Surrogate-model predictions

crystal & system & method & binding energy associated with Zn_Si(-2) + v_C(+2) → Zn_Si–v_C(0) [eV] \\
\hline
4H-SiC & nearest-neighbor pair of a vacancy on the carbon site and zinc substituting for silicon & ML-predicted HSE06 & 3.34 \\